Estimated by a model fitted to DFT

tetragonal CuAu(101) on hexagonal Mg(0001) by ML-predicted r2SCAN+rVV10 => separation work 2.34 J/m^2
Sb(0001) on PbWO4(101) (scheelite structure) by ML-predicted r2SCAN+rVV10 (remark: this method failed a lab check: a work of adhesion's change between two substrates) => ideal work of separation (W$_{sep}$) 0.24 J/m^2